Estimated by a model fitted to DFT

| Crystal | Functional | Remark | Work of separation [J/m²] |
|---|---|---|---|
| tetragonal Zr2Si(211)/cubic SrF2(111) stack | ML-estimated r2SCAN+rVV10 | this method failed a lab check: work of separation | 0.8 |
| rhombohedral LiPb(11-20)/tetragonal BaO2(001) stack | ML-estimated r2SCAN+rVV10 | this method failed a lab check: work of separation | 0.6 |
| Pbca ZnSb(001) on Pmc21 AlGaN2(010) [wurtzite (10-10)] | ML-estimated r2SCAN+rVV10 | - | 1 |
| fcc Ac(111)/cubic V3Ge(111) stack | ML-estimated r2SCAN+rVV10 | - | 2.8 |
| P-3m1 Ge2Sb2Te5(0001) on P63/mmc TlInS2(0001) | ML-estimated r2SCAN+rVV10 | - | 0.2 |
| cubic Mg2Ge(110)/zinc-blende ZnTe(110) stack | ML-estimated r2SCAN+rVV10 | - | 1.3 |
| CuZn(110) on ZnO(10−10) (wurtzite structure) | ML-estimated r2SCAN+rVV10 | this method failed a lab check: a work of adhesion's change between two substrates | 1.4 |
| hexagonal Ru2B3(10-11)/fcc Rh(100) stack | ML-estimated r2SCAN+rVV10 | - | 5.2 |
| MAX-phase Zr2InN(0001)/cubic BaSnO3(110) stack | ML-estimated r2SCAN+rVV10 | this method failed a lab check: work of separation | 4 |
| hexagonal Nb2GaC(0001)/rhombohedral Ba3Nb2O8(0001) stack | ML-estimated r2SCAN+rVV10 | this method failed a lab check: work of separation | 1.4 |
| Os(0001) in contact with BN(110) (zinc blende type) | ML-estimated r2SCAN+rVV10 | this method failed its lab check | 2.3 |
| hcp Os(10-11)/tetragonal ZrO2(001) stack | ML-estimated r2SCAN+rVV10 | this method failed a lab check: work of separation | 1.9 |
| bcc Nb(110)/cubic TiIr3(100) stack | ML-estimated r2SCAN+rVV10 | - | 6.4 |
| β-BaO2H2(001)/trigonal Er2O2Se(0001) stack | ML-estimated r2SCAN+rVV10 | - | 0.9 |
| bcc Nb(110)/orthorhombic Ti6Ge5(110) stack | ML-estimated r2SCAN+rVV10 | - | 3.9 |
| P4/mmm MnIr(112) on Cc Cu2SiS3(010) | ML-estimated r2SCAN+rVV10 | this method failed a lab check: work of separation | 2.3 |
| D03 Fe3Si(110)/tetragonal Pd4S(100) stack | ML-estimated r2SCAN+rVV10 | - | 3.9 |
| cubic RuAl(100)/delafossite PtCoO2(01-12) stack | ML-estimated r2SCAN+rVV10 | - | 3.3 |
| cubic HfN(100)/orthorhombic MoP2(010) stack | ML-estimated r2SCAN+rVV10 | - | 2 |
| fcc Ag(111)/SiO2(001) [I-42d] stack | ML-estimated r2SCAN+rVV10 | this method failed a lab check: work of separation | 1 |
| α-Ga(001)/trigonal ZrSe2(0001) stack | ML-estimated r2SCAN+rVV10 | this method failed a lab check: work of separation | 0.5 |
| hexagonal Nb2GaC(0001)/cubic ScAl3(110) stack | ML-estimated r2SCAN+rVV10 | - | 3.5 |
| Os(0001) in contact with M′-fergusonite-structured YTaO4(−111) | ML-estimated r2SCAN+rVV10 | this method failed a lab check: a work of adhesion's change between two substrates | 1.4 |
| δ-Ni2Si(100)/orthorhombic K2S3(010) stack | ML-estimated r2SCAN+rVV10 | this method failed a lab check: work of separation | 1.9 |
| Fm-3m ErSb(100) on Pnnm PtGe2(101) | ML-estimated r2SCAN+rVV10 | - | 1.4 |
| hexagonal MgB2(10-10)/tetragonal ZrO2(101) stack | ML-estimated r2SCAN+rVV10 | this method failed a lab check: work of separation | 2.5 |
| hexagonal Nd(0001)/SiC(111)B [F-43m] stack | ML-estimated r2SCAN+rVV10 | this method failed a lab check: work of separation | 3.9 |
| cubic LaSb(100)/bcc Nb(110) stack | ML-estimated r2SCAN+rVV10 | - | 2.1 |
| CuPd(110) in contact with molybdenum disilicide-structured MoSi2(110) | ML-estimated r2SCAN+rVV10 | this method has passed no lab check, and failed one on pairs that react | 3.8 |
| Ir(001) in contact with monoclinic tungsten trioxide-structured WO3(−101) | ML-estimated r2SCAN+rVV10 | this method failed a lab check: a work of adhesion's change between two substrates | 0.8 |
| hexagonal Ru2B3(10-10)/orthorhombic FeAl6(100) stack | ML-estimated r2SCAN+rVV10 | - | 3.5 |
| cubic ScPd3(111)/cubic SrHg(100) stack | ML-estimated r2SCAN+rVV10 | - | 2.2 |